Estimates, from a fitted model

Columns: ML-estimated thermal conductivity κ [W/(m K)]; ML-estimated mean atomic volume [Å³]
Sb2Zn2Se 3.03, 26.7
Zr0.97Ba0.03O2 5.7, 11.74
NdTi3H3O9 1.73, 10.42
EuWHSO7 2.71, 12.49
K2PbV4O12 1.43, 16.47
AgY0.8Lu0.2F4 1.23, 13.68
CSClF3 1.23, 17.81
Rh2V12P7 7.0, 12.83
Ca0.94Sr0.06F2 6.1, 13.72
Si2Fe2O7 7.5, 11.01
GaSiTe3 1.06, 29.6
Rb6Mg9Pt2Se16 0.83, 27.8
Na0.7Tl2.3AsSe3 0.313, 28.1
CrF2.3H0.7 1.81, 11.46
LiSrBi 2.24, 28.7
CaSb2Te 1.28, 30.7
Si3Ni (Im-3, No. 204) 27.6, 14.63
KEu4InO8 3.26, 14.84
Yb2Zr2O7 2.51, 12.62
LaAsSe2O 1.45, 22.7
ordered SrMnTe1.5S0.5 1.15, 29.7
Ba3InSb3 0.77, 38.3
Cd0.94Be0.06Te 2.44, 32.6
ordered K0.5Na0.5InSe2 1.19, 27.7